Neural-network predictions:

With ML-r2SCAN+rVV10, we obtain for CsRbRaS3 (space group C2/m) (remark: without LO-TO splitting) a highest optical phonon frequency at Γ of 417 cm⁻¹.
Calculations on Ba2O6PdSn (space group R3, #146) with ML-r2SCAN+U (remark: without LO-TO splitting) yield a highest optical phonon frequency at Γ of 663 cm⁻¹.
Calculations on BaCuMo2O8 (space group P-1, #2) with ML-DFT-r2SCAN (remark: without LO-TO splitting) yield a highest optical phonon frequency at Γ of 929 cm⁻¹.
Calculations on KGdW2O8 (space group P-3m1) with ML-DFT-r2SCAN (remark: without LO-TO splitting) yield a highest optical phonon frequency at Γ of 1012 cm⁻¹.
Calculations on Ca2LaMoO6 (space group P2_1/c, #14) with ML-r2SCAN+U (remark: without LO-TO splitting) yield a highest optical phonon frequency at Γ of 735 cm⁻¹.
Calculations on Li5Ni5O12Sn2 (space group C2, #5) with ML-r2SCAN+U (remark: without LO-TO splitting) yield a highest optical phonon frequency at Γ of 613 cm⁻¹.
With ML-DFT-r2SCAN, we obtain for Cr3Lu2O12 (space group Pbcn, #60) (remark: without LO-TO splitting) a highest optical phonon frequency at Γ of 1041 cm⁻¹.
With ML-DFT-r2SCAN, we obtain for Cs3Cu3F10Ti (space group P-31m, #162) (remark: without LO-TO splitting) a highest optical phonon frequency at Γ of 573 cm⁻¹.
Calculations on CuGeLa3Se7 (space group C2, #5) with ML-DFT-r2SCAN (remark: without LO-TO splitting) yield a highest optical phonon frequency at Γ of 290 cm⁻¹.
Calculations on CaO6SrW2 (space group R3, #146) with ML-r2SCAN+U (remark: without LO-TO splitting) yield a highest optical phonon frequency at Γ of 734 cm⁻¹.
With ML-r2SCAN+U, we obtain for NiGa2SnS6 (space group P21/m) (remark: without LO-TO splitting) a highest optical phonon frequency at Γ of 404 cm⁻¹.
Calculations on Rb3AlS3 (space group C2/m) with ML-r2SCAN+rVV10 (remark: without LO-TO splitting) yield a highest optical phonon frequency at Γ of 483 cm⁻¹.
Calculations on Rb3Y2PuSe6 (space group C2/m) with ML-DFT-r2SCAN (remark: without LO-TO splitting) yield a highest optical phonon frequency at Γ of 194 cm⁻¹.
With ML-DFT-r2SCAN, we obtain for InNa3O4Rb2 (space group Pnnm, #58) (remark: without LO-TO splitting) a highest optical phonon frequency at Γ of 552 cm⁻¹.
Calculations on Ge2O6Sn (space group P4_2/mnm, #136) with ML-DFT-r2SCAN (remark: without LO-TO splitting) yield a highest optical phonon frequency at Γ of 824 cm⁻¹.
With ML-DFT-r2SCAN, we obtain for Ge4Li2O9 (space group C2/m, #12) (remark: without LO-TO splitting) a highest optical phonon frequency at Γ of 903 cm⁻¹.